Surrogate-model predictions (not first-principles results)

When Bi in hcp Co at 650 K is calculated with ML-DFT-r2SCAN, the ΔG_seg at grain boundaries is -0.96 eV.

When a (110)-oriented monoclinic Fe₁₅N₁₆PbSe₈ surface (Pm) is calculated with ML-DFT-r2SCAN, the E_surf is 0.51 J m-2.

We ran ML-r2SCAN+rVV10 on the (001) surface plane of monoclinic Na₂BiScSe₄ (sodium bismuth scandium selenide) (P2/m) and found that its VBM depth below vacuum is 3.46 eV.

We ran an ML model of a dielectric-dependent hybrid + SOC on the PbHf₀.₂₅Ti₀.₇₅O₃–SrZrO₃ heterointerface, coherently strained to (001)-oriented NdScO₃ (remark: this method failed a lab check) and found that its ΔE_v (PbHf₀.₂₅Ti₀.₇₅O₃ relative to SrZrO₃) is 1.47 eV.

When amorphous In₁₈Se₅₀Te₃₂ is calculated with ML-r2SCAN+rVV10 (remark: a learned potential made the glass), the volumetric mass density is 5.39 g/cc.

When a-SiO2–La2O3–BaO (84.5 mol% SiO2, 7 mol% La2O3, 8.6 mol% BaO) is calculated with ML-r2SCAN+rVV10 (remark: a learned potential made the glass), the volumetric mass density is 3.18 g/cc.

We ran ML-r2SCAN+rVV10 on the ZrNI bilayer (space group No. 59) (remark: this method failed a lab check) and found that its W_sep is 0.261 J m-2.

When the (11-20) surface of CaCN2 (R-3m) (from the bulk band edges) is calculated with ML-DFT-r2SCAN, the VBM depth below vacuum is 4.74 eV.

We ran ML-r2SCAN+rVV10 with HSE06 band edges on Cu₃PSe₄(010) on an InP(111)B substrate and found that its ΔE_v (Cu₃PSe₄ relative to InP) is 0.02 eV.

We ran ML-r2SCAN with HSE06 band edges on an oxygen-site vacancy (VO) in monoclinic Lu₂O₃ (lutetium oxide) (P2/m) (remark: further charges may be stable) and found that its (+/0) CTL above the VBM is 4.00 eV.

When the (10-10) surface of Pb4Zr3TiO12 (R3c) is calculated with ML-r2SCAN+rVV10, the E_surf is 1.23 J m-2.

We ran ML-DD-RSH-CAM on a selenium-site vacancy (VSe) in orthorhombic Cd₄Se₈SiSn (Fmm2) (remark: further charges may be stable) and found that its (+/0) CTL above the VBM is 0.94 eV.